Machine-learning estimates, not calculations

- rocksalt MgO, defect pair of an interstitial Cr atom and an O interstitial: ML-HSE06 hybrid DFT (remark: shallow levels aren't counted) charge-state transition level (2+/+) referenced to the VBM 2.99 eV
- indium gallium zinc oxide (InGaZnO<sub>4</sub>) (P2/m, monoclinic), defect pair of Ga-site Y and a Zn-on-Ga antisite defect, ordered arrangement of the alloy atoms: estimated HSE06 hybrid DFT (remark: shallow levels aren't counted) charge-state transition level (0/-) referenced to the VBM 0.7 eV
- zincblende GeSi, defect pair of Si-site Ga and Si-site Na, ordered arrangement of the alloy atoms: ML-predicted HSE06 hybrid DFT (remark: shallow levels aren't counted) charge-state transition level (-/2-) referenced to the VBM 0.54 eV
- diamond-cubic Ge (Fd-3m), Pt on Ge's site next to interstitial Cr: ML-predicted HSE06 hybrid DFT (remark: shallow levels aren't counted) charge-state transition level (+/0) referenced to the VBM 0.13 eV
- hexagonal La2O3 (P-3m1), S on O's site next to Zr on La's site: ML-HSE06 hybrid DFT (remark: shallow levels aren't counted) charge-state transition level (+/-) referenced to the VBM 4.72 eV
- monoclinic HfO<sub>2</sub>, defect pair of Hf-site Al and a vacancy on the Hf sublattice: surrogate HSE06 hybrid DFT (remark: shallow levels aren't counted) charge-state transition level (3-/5-) referenced to the VBM 2.46 eV
- hexagonal GaN, defect pair of Ga-site Sn and Ga-site Zr: ML-HSE06 hybrid DFT (remark: shallow levels aren't counted) charge-state transition level (+/0) referenced to the VBM 3.16 eV
- tetragonal rutile O<sub>2</sub>Sn, defect pair of O-site C and Sn-site Ta: estimated HSE06 hybrid DFT (remark: shallow levels aren't counted) charge-state transition level (3+/0) referenced to the VBM 2.14 eV
- alpha-Al<sub>2</sub>O<sub>3</sub> (R-3c, rhombohedral), defect pair of O-site C and an interstitial Na atom: ML-estimated HSE06 hybrid DFT (remark: shallow levels aren't counted) charge-state transition level (5+/4+) referenced to the VBM 1.23 eV
- beta-Ga<sub>2</sub>O<sub>3</sub> (C2/m, monoclinic), defect pair of Ga-site Sc and Ga-site Ta: estimated HSE06 hybrid DFT (remark: shallow levels aren't counted) charge-state transition level (2+/+) referenced to the VBM 3.32 eV
- 3C-CSi, defect pair of C-site Au and an interstitial H atom: estimated HSE06 hybrid DFT (remark: shallow levels aren't counted) charge-state transition level (+/0) referenced to the VBM 0.74 eV
- B4 OZn, defect pair of O-site F and a Zn interstitial: ML-HSE06 hybrid DFT (remark: shallow levels aren't counted) charge-state transition level (3+/+) referenced to the VBM 2.13 eV
- monoclinic ZrO2 (P21/c), Sn on Zr's site next to interstitial F: ML-predicted HSE06 hybrid DFT (remark: shallow levels aren't counted) charge-state transition level (+/0) referenced to the VBM 0.58 eV
- beta-Si3N4 (P63/m), Fe on Si's site next to Si on N's site: ML-estimated HSE06 hybrid DFT (remark: shallow levels aren't counted) charge-state transition level (0/-) referenced to the VBM 3.06 eV
- 2H-MoS<sub>2</sub> (P6<sub>3</sub>/mmc, hexagonal), defect pair of Mo-site Sn and an interstitial Fe atom: ML-predicted HSE06 hybrid DFT (remark: shallow levels aren't counted) charge-state transition level (0/-) referenced to the VBM 1.14 eV
- B3 AlAs, defect pair of As-site C and Al-site Ti: ML-estimated HSE06 hybrid DFT (remark: shallow levels aren't counted) charge-state transition level (0/-) referenced to the VBM 1.4 eV
- zircon-type HfO<sub>4</sub>Si, defect pair of Hf-site Ga and a vacancy on the O sublattice: estimated HSE06 hybrid DFT (remark: shallow levels aren't counted) charge-state transition level (-/3-) referenced to the VBM 6.32 eV
- bixbyite O<sub>3</sub>Y<sub>2</sub>, defect pair of O-site N and O-site N: ML-HSE06 hybrid DFT (remark: shallow levels aren't counted) charge-state transition level (+/0) referenced to the VBM 3 eV
- hafnium zirconium oxide (HfZrO<sub>4</sub>) (Pc, monoclinic), defect pair of Hf-site Mg and Hf-site Zn, ordered arrangement of the alloy atoms: ML-predicted HSE06 hybrid DFT (remark: shallow levels aren't counted) charge-state transition level (0/-) referenced to the VBM 1.18 eV
- alpha-OSn (P4/nmm, tetragonal), defect pair of Sn-site Li and Sn-site Si: ML-HSE06 hybrid DFT (remark: shallow levels aren't counted) charge-state transition level (0/-) referenced to the VBM 0.1 eV
- h-BN (P6<sub>3</sub>/mmc, hexagonal), defect pair of B-site C and B-site Si: estimated HSE06 hybrid DFT (remark: shallow levels aren't counted) charge-state transition level (2+/+) referenced to the VBM 2.24 eV
- CaF2 (Fm-3m), As on Ca's site next to Y on Ca's site: ML-predicted HSE06 hybrid DFT (remark: shallow levels aren't counted) charge-state transition level (2+/0) referenced to the VBM 5.24 eV
- quartz-type GeO<sub>2</sub>, defect pair of Ge-site Al and an interstitial F atom: ML-estimated HSE06 hybrid DFT (remark: shallow levels aren't counted) charge-state transition level (+/0) referenced to the VBM 0.56 eV
- c-In<sub>2</sub>O<sub>3</sub>, defect pair of O-site S and In-site Sc: ML-predicted HSE06 hybrid DFT (remark: shallow levels aren't counted) charge-state transition level (2+/0) referenced to the VBM 1.72 eV
- tetragonal O<sub>3</sub>SrTi, defect pair of Sr-site As and an interstitial F atom: ML-estimated HSE06 hybrid DFT (remark: shallow levels aren't counted) charge-state transition level (0/2-) referenced to the VBM 2.81 eV
- cubic InP (F-43m, cubic), defect pair of P-site N and an interstitial Mn atom: ML-predicted HSE06 hybrid DFT (remark: shallow levels aren't counted) charge-state transition level (2+/+) referenced to the VBM 0.39 eV
- zincblende AsGa, defect pair of Ga-site Mn and a vacancy on the Ga sublattice: ML-predicted HSE06 hybrid DFT (remark: shallow levels aren't counted) charge-state transition level (+/0) referenced to the VBM 0.09 eV
- α-quartz O<sub>2</sub>Si, defect pair of Si-site Re and an interstitial Na atom: ML-HSE06 hybrid DFT (remark: shallow levels aren't counted) charge-state transition level (3+/2+) referenced to the VBM 1.3 eV
- zinc-blende GaP (F-43m), Mo on Ga's site next to Mo on Ga's site: ML-HSE06 hybrid DFT (remark: shallow levels aren't counted) charge-state transition level (2+/+) referenced to the VBM 0.67 eV
- zircon (O<sub>4</sub>SiZr), defect pair of Zr-site Fe and Zr-site Ge: ML-estimated HSE06 hybrid DFT (remark: shallow levels aren't counted) charge-state transition level (2+/+) referenced to the VBM 0.18 eV
- tungstenite (S<sub>2</sub>W) (P6<sub>3</sub>/mmc, hexagonal), defect pair of W-site Ta and W-site Ti: ML-HSE06 hybrid DFT (remark: shallow levels aren't counted) charge-state transition level (-/2-) referenced to the VBM 0.68 eV
- diamond cubic Si (Fd-3m, cubic), defect pair of Pd at a substitutional site and an interstitial Na atom: estimated HSE06 hybrid DFT (remark: shallow levels aren't counted) charge-state transition level (0/-) referenced to the VBM 0.94 eV